These calculated values have been blurred a little, so none is exact.

What does approximate HSE06 + spin-orbit coupling give for the electron barrier from Al₀.₈₁₂₅Ga₀.₁₈₇₅N into In₀.₁₈₇₅Ga₀.₈₁₂₅N of Ga₀.₁₈₇₅Al₀.₈₁₂₅N/Ga₀.₈₁₂₅In₀.₁₈₇₅N, coherently strained to (0001)-oriented GaN? -1.57 eV.
For Al₀.₂₅In₀.₇₅P/In₀.₆₂₅Al₀.₁₈₇₅Ga₀.₁₈₇₅As₀.₁₈₇₅P₀.₈₁₂₅, coherently strained to (001)-oriented In₀.₇₅Al₀.₂₅P, approximate HSE06 + spin-orbit coupling gives the electron barrier from In₀.₇₅Al₀.₂₅P into In₀.₆₂₅Al₀.₁₈₇₅Ga₀.₁₈₇₅As₀.₁₈₇₅P₀.₈₁₂₅ as -0.09 eV.
Method: approximate HSE06 + spin-orbit coupling; property: electron barrier from In₀.₁₈₇₅Al₀.₈₁₂₅P into GaAs; structure: In0.1875Al0.8125P/GaAs on GaAs(001); value: 0.12 eV.
Here the electron barrier from In₀.₅Al₀.₅P into AlAs for Al₀.₅In₀.₅P/AlAs, coherently strained to (110)-oriented GaAs is given by approximate HSE06 + spin-orbit coupling as -0.17 eV.
The approximate HSE06 + spin-orbit coupling prediction for the electron barrier from In₀.₅₆₂₅Al₀.₄₃₇₅As into AlAs₀.₃₁₂₅Sb₀.₆₈₇₅ of Al₀.₄₃₇₅In₀.₅₆₂₅As/AlSb₀.₆₈₇₅As₀.₃₁₂₅, coherently strained to (001)-oriented InP is 0.52 eV.
Our approximate HSE06 + spin-orbit coupling estimate of the electron barrier from GaAs into Zn₀.₆₈₇₅Mg₀.₃₁₂₅S₀.₃₁₂₅Se₀.₆₈₇₅ for GaAs/Zn₀.₆₈₇₅Mg₀.₃₁₂₅S₀.₃₁₂₅Se₀.₆₈₇₅, coherently strained to (110)-oriented GaAs (remark: this method failed a lab check: barrier for electrons) is 0.33 eV.
Using approximate HSE06 + spin-orbit coupling, we find that the electron barrier from Si₀.₅₃₁₂₅Ge₀.₄₆₈₇₅ into Si₀.₇₅Ge₀.₂₅ for Ge₀.₄₆₈₇₅Si₀.₅₃₁₂₅/Ge₀.₂₅Si₀.₇₅, coherently strained to (110)-oriented Si₀.₇₅Ge₀.₂₅ is about -0.24 eV.
Approximate HSE06 + spin-orbit coupling predicts the electron barrier from In₀.₅Al₀.₃₇₅Ga₀.₁₂₅P into Al₀.₉₃₇₅Ga₀.₀₆₂₅As for In₀.₅Al₀.₃₇₅Ga₀.₁₂₅P/Ga₀.₀₆₂₅Al₀.₉₃₇₅As, coherently strained to (001)-oriented GaAs to be 0.2 eV.
In approximate HSE06 + spin-orbit coupling, the electron barrier from In₀.₉₃₇₅Ga₀.₀₆₂₅P into In₀.₁₂₅Ga₀.₈₇₅As associated with Ga₀.₀₆₂₅In₀.₉₃₇₅P/Ga₀.₈₇₅In₀.₁₂₅As, coherently strained to (001)-oriented InP is -0.44 eV.
The approximate HSE06 + spin-orbit coupling prediction for the electron barrier from In₀.₂₅Al₀.₅₆₂₅Ga₀.₁₈₇₅As₀.₀₆₂₅P₀.₉₃₇₅ into In₀.₄₃₇₅Al₀.₅₆₂₅P of In0.25Al0.5625Ga0.1875As0.0625P0.9375/In0.4375Al0.5625P on GaAs(001) is -0.11 eV.
According to approximate HSE06 + spin-orbit coupling, the electron barrier from In₀.₃₇₅Al₀.₆₂₅P into Al₀.₄₃₇₅Ga₀.₅₆₂₅As for Al₀.₆₂₅In₀.₃₇₅P/Ga₀.₅₆₂₅Al₀.₄₃₇₅As, coherently strained to (001)-oriented GaAs equals about 0.28 eV.
